Surrogate-model predictions

At the estimated HSE06 hybrid DFT level, the complex formed by hafnium-site iron and interstitial manganese in monoclinic hafnia in P2₁/c shows a binding energy (positive if they attract) (Fe_Hf(0) + Mn_i(+4) → Fe_Hf–Mn_i(+4)) of 1.17 eV.
At the ML-estimated HSE06 hybrid DFT level, Ta on Zr's site next to interstitial Li in monoclinic ZrO2 in P21/c shows a binding energy (positive if they attract) (Fermi level at the conduction band's bottom) of 0.29 eV.
At the surrogate HSE06 hybrid DFT level, the complex formed by a sulfur substitutional and interstitial manganese in diamond cubic silicon shows a binding energy (positive if they attract) (S_Si(0) + Mn_i(0) → S_Si–Mn_i(0)) of 1.5 eV.
According to ML-estimated HSE06 hybrid DFT, the complex formed by lanthanum-site arsenic and lanthanum-site carbon in hexagonal lanthana has a binding energy (positive if they attract) (As_La(-2) + C_La(-1) → As_La–C_La(-3)) of 1.47 eV.